Machine-learning estimates, not calculations

estimated HSE06 gives the nearest-neighbour pair of a single C atom replacing O and the O interstitial in alpha-quartz SiO2 (space group P3221) a complex binding energy for total charge +2 of 5.16 eV.